Formula & Space group & Theory & Bulk-to-shear modulus ratio \\
\hline
Tl5Nb2Se4Cl9 & Immm & ML-r2SCAN+rVV10 & 2.54 \\